ML estimates for known or invented materials (not simulated directly):

We ran ML-r2SCAN+rVV10 on R3m GeTe(11-20) on Pca21 ZrO2(110), fit 2 (remark: this method failed a lab check) and found that its work of separation is 0.85 J/m².
When GaSe (0001) (P6$_{3}$/mmc) grown on cubic Ge (111) is calculated with ML-r2SCAN+rVV10 (remark: this method failed a lab check), the work of separation is 0.37 J/m².
We ran ML-r2SCAN+rVV10 on tetragonal Ba$_{2}$HfS$_{4}$ (001) grown on monoclinic HfO$_{2}$ (11$\bar{1}$) (remark: this method failed a lab check) and found that its work of separation is 0.85 J/m².
We ran ML-r2SCAN+rVV10 on cubic FeNi$_{3}$ (111) grown on tetragonal SrHCl (001) (remark: this method failed a lab check) and found that its work of separation is 0.57 J/m².
When cubic NiAl (111) grown on rhombohedral RbDyO$_{2}$ (10$\bar{1}$1) is calculated with ML-r2SCAN+rVV10 (remark: this method failed a lab check), the work of separation is 1.16 J/m².
When tetragonal ZnAl$_{2}$Se$_{4}$ (100) grown on cubic Rh (111), lattice match 2 is calculated with ML-r2SCAN+rVV10 (remark: this method failed a lab check), the work of separation is 1.87 J/m².
We ran ML-r2SCAN+rVV10 on cubic Cs (110) grown on tetragonal NbAs (001), lattice match 4 (remark: this method failed a lab check) and found that its work of separation is 1.05 J/m².
We ran ML-r2SCAN+rVV10 on triclinic HfZrO$_{4}$ (001) [baddeleyite (001)] grown on hexagonal Hf$_{2}$S (10$\bar{1}$0) (remark: this method failed a lab check) and found that its work of separation is 2.08 J/m².
When cubic Pt (110) grown on TiO$_{2}$ (101) (P4$_{2}$/mnm) is calculated with ML-r2SCAN+rVV10 (remark: this method failed a lab check), the work of separation is 1.59 J/m².
We ran ML-r2SCAN+rVV10 on cubic Ar (110) grown on tetragonal GeO$_{2}$ (100) (remark: this method failed a lab check) and found that its work of separation is 0.12 J/m².
When rhombohedral KLaTe$_{2}$ (10$\bar{1}$4) grown on cubic GaAs (110) is calculated with ML-r2SCAN+rVV10 (remark: this method failed a lab check), the work of separation is 0.40 J/m².
When cubic NaF (100) grown on cubic CaSe (100) is calculated with ML-r2SCAN+rVV10 (remark: this method failed a lab check), the work of separation is 0.37 J/m².